Machine-learning estimates, not calculations

Task: estimate the ML-predicted r2SCAN+rVV10 result for the Li$_3$PO$_4$(100) [Pnma]/Li$_2$O(111) [Fm-3m] interface.
Answer: work of interfacial separation 0.51 J/m²

Task: estimate the ML-predicted r2SCAN+rVV10 result for Pm-3n Mo3Ga(100) on P63/mmc AlTi4N3(0001).
Answer: work of interfacial separation 5.03 J/m²

Q: What does ML-predicted r2SCAN+rVV10 give for the PtSn(10-10) [P6$_3$/mmc]/LaP(100) [Fm-3m] interface (remark: this method failed a lab check: work of separation)?
A: The work of interfacial separation is 1.4 J/m².

Task: estimate the ML-predicted r2SCAN+rVV10 result for the RbCl(100) [Fm-3m]/ZnF$_2$(100) [P4$_2$/mnm] interface.
Answer: work of interfacial separation 0.48 J/m²